Surrogate-model predictions

Within ML-HSE06, a Cr_i interstitial next to a F_i interstitial in diamond cubic Si is found to have a binding energy of the complex formed via Cr_i(+1) + F_i(-1) → Cr_i–F_i(0) of 1.06 eV.
Within ML-estimated HSE06, one H atom in an interstitial position next to one Na atom in place of a host B atom in bulk hexagonal BN is found to have a binding energy, neutral complex from neutral partners of 5.48 eV.
Within surrogate HSE06, an extra Cu atom between lattice sites as a nearest neighbour of interstitial Y in cubic Y2O3 (Ia-3) is found to have a complex binding energy, Cu_i(+2) + Y_i(+3) → Cu_i–Y_i(+5) of -1.33 eV.
The Hf_Si-S_O pair in α-quartz SiO2 (P3221) was studied in ML-estimated HSE06, where its binding energy when E_F lies at the valence band's top equals 2.55 eV.